Surrogate-model predictions

The nearest-neighbour configuration of B substituting for Al and an interstitial C atom in theta-Al2O3 was studied in estimated HSE06, where its binding energy with pair and constituents neutral equals 1.27 eV. W on the In sublattice as a nearest neighbour of the C-on-In substitution in zinc-blende InP (F-43m) was studied in ML-estimated HSE06, where its binding energy (positive if they attract) (C_In(+1) + W_In(0) → C_In–W_In(+1)) equals 0.59 eV. A nearest-neighbor pair of a lithium atom at an interstitial site and gold in place of one carbon atom in cubic diamond (C) was studied in ML-predicted HSE06, where its binding energy (positive if they attract) (Au_C(-1) + Li_i(+1) → Au_C–Li_i(0)) equals 3.36 eV. Within estimated HSE06, a S atom occupying an O site paired with substitutional Ta on the Zr sublattice in Hf0.5Zr0.5O2 in hafnia's polar orthorhombic form, with Hf and Zr in alternate (001) planes is found to have a binding energy (positive if they attract) (between neutral defects) of 0.38 eV. Within surrogate HSE06, a complex of a tantalum atom occupying a silicon site and substitutional zinc on the silicon sublattice in sinoite (Si2N2O) is found to have a binding energy (positive if they attract) (Ta_Si(-1) + Zn_Si(-2) → Ta_Si–Zn_Si(-3)) of -0.79 eV. Within surrogate HSE06, a complex of substitutional Ag on the Si site and Sb on the Si sublattice at nearest-neighbour separation in silicon is found to have a binding energy evaluated at mid-gap of 0.54 eV. Vanadium in an interstitial position neighboring a substitutional Ti impurity at the Ge site in argutite (germanium dioxide) was studied in ML-predicted HSE06, where its complex binding energy for (Ti_{Ge}–vanadium_{i})²⁺ formed from Ti_{Ge}⁰ + vanadium_{i}²⁺ (positive means attraction) equals 0.22 eV. Within ML-HSE06, the first-neighbour pair formed by the C_B substitutional defect and a single In atom replacing B in h-BN (P63/mmc) is found to have a binding energy with pair and constituents neutral of 0.62 eV. Within ML-estimated HSE06, a nearest-neighbor pair of an Y interstitial and Nb in place of one Y atom in cubic Y2O3 is found to have a binding energy in the neutral charge state of 1.19 eV. Within estimated HSE06, Mo substituting for In as a nearest neighbour of substitutional Si on the In site in bixbyite In2O3 is found to have a binding energy of the complex formed via Mo_In(+2) + Si_In(+1) → Mo_In–Si_In(+3) of -0.1 eV. Within estimated HSE06, the O monovacancy and one K atom in an interstitial position on neighbouring sites in α-quartz SiO2 is found to have a binding energy (Fermi level at the valence band's top) of -1.18 eV. Within ML-predicted HSE06, Ta on Hf's site next to W on Si's site in hafnon (HfSiO4) is found to have a binding energy of the complex formed via Ta_Hf(-3) + W_Si(-2) → Ta_Hf–W_Si(-5) of -0.12 eV. Within ML-estimated HSE06, the Se_Si-Te_Si pair in 4H-SiC is found to have a E_B (neutral) of 0.67 eV. The Hf_Al-Se_N complex in 2H-AlN was studied in ML-estimated HSE06, where its charge-conserving binding energy for Hf_Al(0) + Se_N(0) → Hf_Al–Se_N(0) equals 1.25 eV. Within ML-estimated HSE06, the nearest-neighbour configuration of a vacancy left by a missing S atom and the C-on-Zn substitution in zinc-blende ZnS is found to have a complex binding energy, C_Zn(+2) + v_S(+2) → C_Zn–v_S(+4) of -0.74 eV. Be on Ga's site next to Ge on Ga's site in cubic GaSb was studied in ML-predicted HSE06, where its Fermi-level-dependent binding energy at the conduction band's bottom equals 0.21 eV.